Surrogate-model predictions

C40 NbGe₂(10-10) on a cubic NiMnSb(110) substrate
functional: ML-estimated r2SCAN+rVV10
work of separation W_sep: 2.35 J m⁻²

cubic TmMg(100) on an orthorhombic YGe(001) substrate
functional: ML-estimated r2SCAN+rVV10
work of separation W_sep: 2.07 J m⁻²

P63/mcm Sc5Si3(0001) on F-43m AlAs(111)B
functional: ML-estimated r2SCAN+rVV10
remark: this method failed a lab check: work of separation
work of separation W_sep: 2.36 J m⁻²

orthorhombic Pd₃B(110) on a δ-Ni₂Si(001) substrate
functional: ML-estimated r2SCAN+rVV10
work of separation W_sep: 3.53 J m⁻²

trigonal CaCd₂As₂(0001) on a cubic Li₃Sb(111) substrate
functional: ML-estimated r2SCAN+rVV10
work of separation W_sep: 1.18 J m⁻²

cubic YP(100) on a cubic MgSe₂(100) substrate
functional: ML-estimated r2SCAN+rVV10
remark: this method failed a lab check: work of separation
work of separation W_sep: 0.72 J m⁻²

Ba(110)/RhSi(001)
functional: ML-estimated r2SCAN+rVV10
remark: this method has passed no lab check, and failed one on pairs that react
work of separation W_sep: 2.18 J m⁻²

tetragonal Ni₃P(110) on a half-Heusler LiAlGe(110) substrate
functional: ML-estimated r2SCAN+rVV10
remark: this method failed a lab check: work of separation
work of separation W_sep: 2 J m⁻²

rhombohedral BaGeF₆(10-10) on a rock-salt KI(110) substrate
functional: ML-estimated r2SCAN+rVV10
work of separation W_sep: 0.39 J m⁻²

cubic Rb₂PbCl₆(111) on an InSe(0001) [P6₃/mmc] substrate
functional: ML-estimated r2SCAN+rVV10
work of separation W_sep: 0.22 J m⁻²

tetragonal MoSi₂(001) on a cubic Sr₃SnO(100) substrate
functional: ML-estimated r2SCAN+rVV10
work of separation W_sep: 2.05 J m⁻²

I4/mcm Mo5Si3(100) on P63/mmc Hf(10-10)
functional: ML-estimated r2SCAN+rVV10
work of separation W_sep: 4.59 J m⁻²

cubic BaF₂(111) on a cubic CeO₂(110) substrate
functional: ML-estimated r2SCAN+rVV10
work of separation W_sep: 0.89 J m⁻²

trigonal MgO₂H₂(0001) on a hexagonal GaN(10-10) substrate
functional: ML-estimated r2SCAN+rVV10
work of separation W_sep: 1.13 J m⁻²

hexagonal ScTe(10-13) on a WC-type MoP(0001) substrate
functional: ML-estimated r2SCAN+rVV10
work of separation W_sep: 2.98 J m⁻²

orthorhombic Ag₃Sn(100) on a trigonal HfTe₂(0001) substrate
functional: ML-estimated r2SCAN+rVV10
work of separation W_sep: 0.55 J m⁻²

hexagonal LaZn₅(0001) on a hexagonal Li₃P(0001) substrate
functional: ML-estimated r2SCAN+rVV10
remark: this method failed a lab check: work of separation
work of separation W_sep: 1.15 J m⁻²

orthorhombic HfSi₂(001) on a cubic Ge(100) substrate
functional: ML-estimated r2SCAN+rVV10
remark: this method failed a lab check: work of separation
work of separation W_sep: 1.62 J m⁻²

NiAs-type RhTe(10-11) on a rhombohedral AgScO₂(01-12) substrate
functional: ML-estimated r2SCAN+rVV10
remark: this method failed a lab check: work of separation
work of separation W_sep: 0.97 J m⁻²

tetragonal Mn₃Ga(001) on a cubic BaSnO₃(100) substrate
functional: ML-estimated r2SCAN+rVV10
remark: this method failed a lab check: work of separation
work of separation W_sep: 2.45 J m⁻²

Ir(001)/B-terminated ScB₂(11−21)
functional: ML-estimated r2SCAN+rVV10
remark: this method has passed no lab check, and failed one on pairs that react
work of separation W_sep: 5.89 J m⁻²

tetragonal BaMoO₄(101) on an orthorhombic Sr₃P₄(010) substrate
functional: ML-estimated r2SCAN+rVV10
work of separation W_sep: 1.02 J m⁻²

cubic CoGa(110) on a cubic LuMg(110) substrate
functional: ML-estimated r2SCAN+rVV10
work of separation W_sep: 2.94 J m⁻²

orthorhombic Pd₂B(101) on a tetragonal MoO₂(101) substrate
functional: ML-estimated r2SCAN+rVV10
work of separation W_sep: 2.14 J m⁻²

cubic NbC(100) on a rutile IrO₂(110) substrate
functional: ML-estimated r2SCAN+rVV10
work of separation W_sep: 2.52 J m⁻²

P63/mmc MnAs(10-10) on Pm-3m TbHg(100)
functional: ML-estimated r2SCAN+rVV10
work of separation W_sep: 2.88 J m⁻²

hexagonal BaAg₅(0001) on an orthorhombic ScAlN₂(100) [wurtzite (11-20)] substrate
functional: ML-estimated r2SCAN+rVV10
remark: this method failed a lab check: work of separation
work of separation W_sep: 1.3 J m⁻²

fcc Cu(100) on a cubic FeNi₃(100) substrate
functional: ML-estimated r2SCAN+rVV10
work of separation W_sep: 4.72 J m⁻²

TaN(11-20) [P-6m2] on a perovskite YScO₃(001) substrate
functional: ML-estimated r2SCAN+rVV10
remark: this method failed a lab check: work of separation
work of separation W_sep: 1.94 J m⁻²

fcc Al(100) on a tetragonal MoO₂(101) substrate
functional: ML-estimated r2SCAN+rVV10
work of separation W_sep: 2.35 J m⁻²

P3121 Te(10-10) on P3121 BaZnO2(10-10)
functional: ML-estimated r2SCAN+rVV10
work of separation W_sep: 0.67 J m⁻²

cubic YPd₃(111) on a cubic SrCl₂(111) substrate
functional: ML-estimated r2SCAN+rVV10
remark: this method failed a lab check: work of separation
work of separation W_sep: 0.6 J m⁻²